These calculated values have been blurred a little, so none is exact

formula	space group	system	functional	remark	result
2H-WSe2	P63/mmc	Nb_W substitution next to the W vacancy	approximate HSE06	-	energy gain upon Nb_W(-1) + v_W(0) → Nb_W–v_W(-1) 0.01 eV
4H-SiC	-	P occupying one Si site immediately neighbouring the C monovacancy	approximate HSE06	-	location of ε(+3/+2) above the valence band edge 0.56 eV
diamond cubic Si	Fd-3m	substitutional Bi on the Si site as a nearest neighbour of interstitial C	approximate HSE06	the host may rearrange around Bi_Si–C_i(-1)	binding energy associated with Bi_Si(0) + C_i(-1) → Bi_Si–C_i(-1) 1.09 eV
monoclinic ZrO2	-	substitutional Ta on the Zr site paired with one Si atom in place of a host Zr atom at nearest-neighbour distance	approximate HSE06	-	energy lowering upon pairing, Si_Zr(-1) + Ta_Zr(0) → Si_Zr–Ta_Zr(-1) 0.14 eV
ZB GaAs	-	substitutional C on the As sublattice paired with a vacant Ga site	approximate HSE06	C_As–v_Ga(0) can rearrange into a lower defect; the host may rearrange around C_As–v_Ga(0); C_As–v_Ga can rearrange into a lower defect; v_Ga can rearrange into a lower defect	binding energy in the neutral charge state 0.47 eV
Sc2O3	Ia-3	vacancy-assisted Zr on Sc sites (with V_Sc) [-2], bixbyite	approximate r2SCAN	-	migration barrier (in all three dimensions) 2.63 eV
wurtzite AlN	P63mc	Y at a site normally held by Al next to one Zn atom in place of a host Al atom	approximate HSE06	-	location of ε(+1/0) above the valence band edge -0.05 eV
ferroelectric orthorhombic HfO2	-	nearest-neighbor pair of Ta substituting for Hf and Si substituting for Hf	approximate HSE06	-	+1/-1 level relative to the VBM 4.54 eV
diamond	-	nearest-neighbour pair of B occupying one C site and substitutional As on the C site	approximate HSE06	-	binding energy for As_C(+1) + B_C(-1) → As_C–B_C(0) 0.64 eV
InGaZnO4	P2/m	Zn_Ga substitutional defect adjacent to Zn at a site normally held by Ga, an ordered alloy	approximate HSE06	-	association energy for Zn_Ga(0) + Zn_Ga(0) → Zn_Ga–Zn_Ga(0) 0.32 eV
diamond-cubic Ge	Fd-3m	substitutional Sb on the Ge site directly beside the In_Ge substitutional defect	approximate HSE06	-	binding energy (attraction positive) for In_Ge(-1) + Sb_Ge(+1) → In_Ge–Sb_Ge(0) 0.28 eV
In2O3	-	Fe substituting In and migrating via a In vacancy in charge state -3, bixbyite, unpaired electrons: 5	approximate r2SCAN	-	diffusion barrier (in all three dimensions) 1.97 eV
alpha-Al2O3	-	aluminum vacancy beside an yttrium atom occupying an aluminum site	approximate HSE06	Y_Al–v_Al can rearrange into a lower defect; v_Al can rearrange into a lower defect	fixed-charge binding energy for Y_Al(0) + v_Al(-3) → Y_Al–v_Al(-3) 0.81 eV
SiGe, ordered as zinc blende (the real alloy is random)	-	antimony atom occupying a silicon site paired with a vacant silicon site	approximate HSE06	Sb_Si–v_Si(0) can rearrange into a lower defect; Sb_Si–v_Si can rearrange into a lower defect	energy gain upon Sb_Si(+1) + v_Si(-1) → Sb_Si–v_Si(0) 0.61 eV
rock-salt MgO	-	F on O's site next to a vacancy of Mg	approximate HSE06	-	binding energy (positive if they attract) (between neutral defects) 6.93 eV
GaP	F-43m	Ge interstitial in the 0 charge state, zinc-blende	approximate HSE06	-	activation energy for migration (in all three dimensions) 1.45 eV
α-quartz SiO2	-	nearest-neighbour configuration of a single F atom replacing O and a single Al atom replacing Si	approximate HSE06	-	binding energy (attraction positive) for Al_Si(-1) + F_O(+1) → Al_Si–F_O(0) 2.05 eV
wurtzite GaN	-	phosphorus in place of one nitrogen atom beside indium substituting for gallium	approximate HSE06	-	+1/0 transition level relative to the CBM (downward) 2.8 eV
beta-Ga2O3	C2/m	nearest-neighbor pair of Li in place of one Ga atom and Cl in place of one O atom	approximate HSE06	-	transition level above valence band (0/-1) 1.66 eV
bulk hexagonal BN	-	vacant N site as a nearest neighbour of C substituting for B	approximate HSE06	C_B–v_N can rearrange into a lower defect	energy lowering upon pairing, C_B(0) + v_N(0) → C_B–v_N(0) 2.2 eV
TiSi2	Fddd	germanium hopping via vacancies, C54, on Ti's site, paired with a vacancy of Ti	approximate r2SCAN	-	activation energy for migration (along [1 0 -1]) 2.71 eV
GaSb	-	Mg_Ga–V_Ga complex carrying total charge -4, zinc-blende	approximate r2SCAN	The guest and the vacancy have formal charges of one sign, so they may repel, and be kept together only by the definition; In r2SCAN a form with the empty site further from the guest, or the host further rearranged, lies up to 0.1 eV below the lowest compact form; The r2SCAN search in 128 sites also met a path whose top is at only about 1.6 eV	energy barrier for diffusion (excluding formation) (in all three dimensions) 1.77 eV
zinc-blende InP	-	O at a site normally held by P immediately neighbouring Se substituting for P	approximate HSE06	the host may rearrange around O_P–Se_P(0)	+2/0 thermodynamic level (from VBM) 1.26 eV
fcc Rh	-	vacancy-mediated vanadium diffusion on the Rh sublattice	approximate DFT (r2SCAN)	-	3D migration barrier 1.61 eV
cubic Y2O3	-	V_O-V_Y complex	approximate HSE06	at or just beyond a band edge in HSE06	-3/-4 transition level relative to the CBM (downward) -0.17 eV
fluorite CaF2	-	vacant Ca site immediately neighbouring the Na-on-Ca substitution	approximate HSE06	-	binding energy (attraction positive) for Na_Ca(-1) + v_Ca(-1) → Na_Ca–v_Ca(-2) -0.19 eV
GeO2	P42/mnm	Sr hopping via vacancies, rutile, on Ge's site, paired with a vacancy of Ge, charge -6	approximate HSE06	The guest and the vacancy have formal charges of one sign, so they may repel, and be kept together only by the definition	migration barrier (along [1 1 0]) 2.67 eV
zircon (ZrSiO4)	-	nearest-neighbor pair of an Al_Si substitution and substitutional Al on the Si sublattice	approximate HSE06	-	binding energy (positive if they attract) (Al_Si(0) + Al_Si(0) → Al_Si–Al_Si(0)) 1.13 eV
zincite (ZnO)	-	extra H atom between lattice sites directly beside one Ag atom in place of a host Zn atom	approximate HSE06	-	binding energy (positive if they attract) (between neutral defects) 2.44 eV
SnO	P4/nmm	Mg migration by the interstitial mechanism, tetragonal, charge +2	approximate r2SCAN	r2SCAN's barrier changed by +0.50 eV from the smaller supercell to the larger, so it may not be converged in the cell's size	kinetic barrier to long-range diffusion (in all three dimensions) 0.97 eV
β-Si3N4	P63/m	missing Si atom	approximate HSE06	v_Si can rearrange into a lower defect	(-1/-2) level measured from the valence band maximum 2.05 eV
HfSiO4	-	Pd on interstitial sites carrying total charge 0, zircon-type	approximate r2SCAN	-	hopping barrier for long-range diffusion (along [0 0 1]) 0.1 eV